Output of a DFT surrogate for real and hypothetical materials (not first-principles results)

Hg3Te2Se [No. 36] by ML-HSE06 => predicted band gap in the presence of spin-orbit coupling 0.0 eV
PdTi2N [No. 194] by ML-r2SCAN => ε2 at 0.75 eV excluding the intraband (Drude) term 53
C10H14N2O6S2 [No. 14] by ML-r²SCAN+rVV10 shifted to the HSE06 gap => Abbe no. 21
CaIrMoSn [Cmc21] by ML-r2SCAN => mean sound velocity vm 2.6 km s⁻¹
TeGaW2O8 [P-1] by ML-r²SCAN+U => K/G 1.8
IrFe3 [No. 187] by ML-r2SCAN => resistivity × MFP along the best axis 8 ×10⁻¹⁶ Ω m²
CdCaSiS4 [No. 62] by ML-r²SCAN+rVV10 and r²SCAN => Fröhlich polaron coupling constant for holes 2.5
orthorhombic ZnAs, Ge_As center, in the growth regime where the defect forms most readily by ML-r²SCAN with HSE06 band edges (remark: further charges may be stable) => ΔEf(q = -1) with the Fermi energy at the VBM 1.0 eV
CdBeSi2As4 [I-4], at 300 K by ML-r2SCAN => lattice thermal conductivity (kL) 16 W m-1 K-1
Zn5Nb [No. 182] by ML-r2SCAN => ε2 at 1.25 eV excluding the intraband (Drude) term 22
Al5NiRu4 [No. 123] by ML-r2SCAN => minimum reflectance of the dip 33 %
NiGaZr4 [No. 124] by ML-r2SCAN => largest intraband plasma frequency 3.1 eV